Estimates for ideal, clean interfaces

At the ML-estimated r²SCAN+rVV10 level, a film of hexagonal WN(10$\bar{1}$0) on CsCl-type ThTe(110) shows a work of separation of 2.39 J/m².

At the ML-estimated r²SCAN+rVV10 level, a film of cubic HfRu(110) on hexagonal Hf$_5$Al$_3$N(10$\bar{1}$0) shows a work of separation of 4.51 J/m².